A fitted model's guesses for real and hypothetical materials (not calculations):

Calculations on Sr₂PtIr₃Sb₄ [No. 162] with ML-r²SCAN yield a reflectance at the dip of 32.9 %.